A machine-learned model estimated all of the following values to approximate the stated functional; they are not calculations or measurements. Some random noise has been added.

If ML-predicted r2SCAN+rVV10 is used for the Be(0001)-on-rutile-structured MgF$_2$(101) interface carrying hydrogen at an areal density of 4.9 nm^-2 (remark: this method failed a lab check: a work of adhesion's change between two substrates), the resulting relaxed film-substrate work of separation is 0.3 J/m².
As for the Ir(111)/TaN(001) (rock salt type) junction incorporating chlorine impurities at 1.2e15 cm⁻² (remark: not checked against measurements), the work of adhesion (energy per area to part the interface into relaxed surfaces, leaving the impurity where the energy is lower) with ML-predicted DFT (r2SCAN) comes out at 0.4 J/m².
The capture energy (drop in energy on adding one neutral interstitial to the neutral cluster) obtained with ML-predicted hybrid DFT (HSE06) for an extra oxygen atom between lattice sites held at the dopant-decorated vacancy As3V in diamond-cubic germanium (Fd-3m) is about 0.6 eV.
With ML-predicted DFT (r2SCAN), the segregation energy per atom (most stable interface position minus a position inside the semiconductor) for the Bi_Si substitutional defect at the interface of a-Ga$_{0.9}$Al$_{0.1}$O$_{1.5}$ on Si(100) (remark: an idealized interface; a learned potential made the glass) is about -1.1 eV.
For reference, the ML-predicted hybrid DFT (HSE06) binding energy (positive if they attract) (between neutral defects) for Cr on Ga's site next to Mg on Ga's site in InGaZnO4 (P2/m, an ordered alloy) is 1.53 eV.
ML-predicted hybrid DFT (HSE06) puts the binding energy (neutral pair relative to its separate neutral parts, positive if bound) for an extra lithium atom on the monolayer next to arsenic substituting for S in single-layer MoS$_2$ at 2.1 eV.
The ML-predicted hybrid DFT (HSE06) result for the association energy (neutral pair from neutral constituents, isolated defects minus complex) of a complex of a Mo interstitial defect and a Mn interstitial defect (Mo_i–Mn_i) in α-SnO is 0.5 eV.
For the NiAl(110)/CrB-structured TaB(111) boundary decorated with 1.3e15 oxygen atoms per square centimetre (remark: not checked against measurements), the ML-predicted DFT (r2SCAN) relaxed work of adhesion is 1.37 J/m².
In ML-predicted DFT (r2SCAN), the relaxed work of adhesion associated with the Sn(100)/MnP-structured PtSi(210) interface with hydrogen at an areal density of 12.9 nm^-2 (remark: not checked against measurements) is 0.3 J/m².
The ML-predicted hybrid DFT (HSE06) functional places the binding energy Eb for neutral pair from neutral constituents (> 0 is attractive) for the Ru_Cd-V_Te associate in zinc blende cadmium telluride (F-43m, No. 216) at 0.3 eV.
According to ML-predicted hybrid DFT (HSE06), the binding energy of the complex (neutral defects, energy released on pairing) for a niobium substitutional complexed with an interstitial fluorine atom (Nb_Si–F_i) in Si equals about 1.7 eV.
The ML-predicted r2SCAN+rVV10 relaxed interfacial work of separation for Ag(111) in contact with rock salt-structured VN(001) across an interface containing 4.8e14 atoms/cm² of silicon (remark: this method has passed no lab check, and failed one on pairs that react) is about 1.1 J/m².
Within ML-predicted DFT (r2SCAN), the interfacial segregation energy (energy at the preferred interface site, taking the semiconductor interior as zero) for platinum at an interstitial site placed at the a-HfO$_2$-on-Ge(100) interface (remark: an idealized interface; a learned potential made the glass) comes to -0.90 eV.
For the segregation energy per dopant atom for the tungsten interstitial at the junction of Sb and Ge(100) (remark: an idealized interface), the ML-predicted DFT (r2SCAN) value is about -1.96 eV.
In this work, the binding energy (positive if bound) for neutral pair from neutral constituents for interstitial Co next to interstitial Na in 2H-WS2 (P63/mmc) at the ML-predicted hybrid DFT (HSE06) level is about 1.18 eV.
Property: relaxed work of separation; system: a layer of Ir(111) on a substrate of Sr-ended orthorhombic perovskite-structured SrHfO$_3$(010) with 6.0 atoms of silicon per square nanometre sandwiched between them (remark: this method failed a lab check: a work of adhesion's change between two substrates); ML-predicted r2SCAN+rVV10 value: 2.28 J/m².
